Machine-learning estimates, not calculations

crystal; theory; remark; result
Mg (0001) deposited on TaSi2 (10−11) (C40 type); estimated r2SCAN+rVV10; this method has passed no lab check, and failed one on pairs that react; work of separation (WoS) 1.91 J/m²
film of Nb5N6 (10-12) on LuPd (100); estimated r2SCAN+rVV10; -; work of interfacial separation 3.44 J/m²